ML-r2SCAN and r2SCAN+rVV10 predicts that C$_{14}$H$_{16}$N$_{4}$O$_{4}$Sn (P$\bar{1}$) has a static ε$_{r}$ of 4.35.

ML-HSE06 + spin-orbit coupling gives In0.3125Ga0.6875Sb/ZnTe on InAs(001) (remark: this method failed a lab check) a band offset VBM(first layer) − VBM(second layer) of 0.87 eV.

ML-r2SCAN gives intermetallic Zr$_{4}$Sc$_{2}$IrRh$_{6}$ (Cmce) a plasma frequency ω$_{p}$ of 3.78 eV.

ML-r2SCAN gives intermetallic Ga$_{2}$Pd$_{2}$LuAl$_{3}$ (Cm) a shear modulus of 57 GPa.

ML-r2SCAN+rVV10 with HSE06 band edges predicts that a monoclinic HfTe$_{3}$(001)/chalcopyrite AgAlTe$_{2}$(103) Schottky contact, coincidence cell 4 (remark: this method failed a lab check) has a Schottky barrier to the conduction band of 1.52 eV.

ML-r2SCAN+rVV10 gives Al$_{13}$AsP$_{10}$Se$_{3}$(11$\bar{2}$2) (P3) a surface energy of 1.08 J/m^2.

ML-HSE06 predicts that a Fe substitutional on Cs (Fe$_\text{Cs}$) in Cs$_{3}$BAs$_{2}$ (C2/c) (remark: further charges may be stable) has an E(0/-) - E$_{VBM}$ of 1.86 eV.

ML-r2SCAN gives RhInZn$_{2}$Al$_{3}$Ti$_{2}$ (C2/m) a plasma frequency ω$_{p}$ of 2.75 eV.

ML-r2SCAN+rVV10 predicts that KPaTe2Cl (P-1) has a hole effective mass m$_{h}$* of 21.3 m_e.

ML-r2SCAN predicts that Ag and Zn on each other's sites in Mg2Ag9Zn (P4/mmm) (charge: 0) has a ΔE for site exchange of a nearby atom pair of -0.08 eV.

ML-r2SCAN+rVV10 gives AlTi$_{4}$Te$_{8}$ (aluminum titanium telluride) (F$\bar{4}$3m) a predicted bandgap of 0.00 eV.

ML-r2SCAN predicts that the GaZn/a-Al$_{2}$O$_{3}$ interface (remark: a learned potential made the glass; this method failed a lab check) has an effective work function of 3.88 eV.

ML-r2SCAN+U+rVV10 predicts that Rb₂MoBr₅F (Fmm2, no. 42) has an average electron effective mass of 3.3 m_e.

ML-r2SCAN+rVV10 with HSE06 band edges gives Sb(0001) on BaO-ended cubic perovskite-type BaZrO$_{3}$(001) a Schottky barrier to the conduction band of 3.09 eV.

ML-r2SCAN with HSE06 band edges predicts that a LaGa$_{2}$/CdZnTe$_{2}$(110) Schottky junction (remark: this method failed a lab check) has a Schottky barrier to the conduction band of 0.30 eV.

ML-r2SCAN+rVV10 predicts that P6/mmm TaB2(0001) on P21 Te2O5(001) (remark: this method failed a lab check) has a separation work of 3.73 J/m^2.